Approximate values from a learned model for real and hypothetical materials (not first-principles results).

Q: What does ML-r2SCAN+rVV10 give for aluminum phosphide (111)A deposited on AlGaN$_2$(100) [wurtzite (11-20)], lattice match 2 (remark: this method failed a lab check)?
A: The work of separation per unit area is 2.29 J/m2.

Q: What does ML-r2SCAN+rVV10 with HSE06 band edges give for a La substitutional on Ag in AgIn$_2$AsS$_2$ [I$\bar{4}$m2] (in the growth that favours it most) (remark: further charges may be stable)?
A: The defect formation energy at mid-gap is 1.13 eV.

Task: estimate the ML-DFT (LDA) result for Ni$_5$CuSbSe$_2$ [C2/m].
Answer: elastic shear modulus 42.0 GPa

Task: estimate the ML-DFT-r2SCAN result for SrMnN$_2$ [P2$_1$/c].
Answer: effective mass (holes) 2.10 m_e

Q: What does ML-r2SCAN+rVV10 give for amorphous Si74Ir26 oxynitride with 6% N (remark: a learned potential made the glass)?
A: The per-atom formation energy is -2.53 eV/atom.

Task: estimate the ML-DFT-r2SCAN result for ZrRh3 on BeTe(001).
Answer: interface energy per unit area 0.44 J/m2

Q: What does ML-r2SCAN+rVV10 give for KAl3Sb2Te2 [I-4m2]?
A: The estimated band-gap energy is 1.41 eV.

Task: estimate the ML-r2SCAN+rVV10 result for Cu$_2$HgSiTe$_4$(110) deposited on gallium antimonide (110) (remark: this method failed a lab check).
Answer: work of separation per unit area 0.68 J/m2

Q: What does ML-r2SCAN+rVV10 give for F in dilute solid solution in bismuth [R$\bar{3}$m]?
A: The heat of solution with respect to the pure elemental solute is -1.06 eV.

Task: estimate the ML-DFT-r2SCAN result for MoIr in contact with aluminum nitride (10$\bar{1}$0).
Answer: interface energy per unit area 2.91 J/m2

Task: estimate the ML-r2SCAN+rVV10 result for palladium disulfide monolayer contacted by iridium oxide (110).
Answer: W$_{ad}$ (unrelaxed) 0.80 J/m2

Task: estimate the ML model of a dielectric-dependent hybrid+SOC result for NaSbO3/BiGa0.25Sc0.75O3 on LaAl0.75Sc0.25O3(001) (remark: this method failed a lab check).
Answer: valence-band offset (first layer minus the second layer) -1.87 eV